Machine-learning estimates, not calculations

4H-SiC [P63mc], Au on Si's site next to Sn on C's site by ML-HSE06 (remark: shallow levels aren't counted) -> trap level E$_t$ − E$_v$ (+1/0) 0.71 eV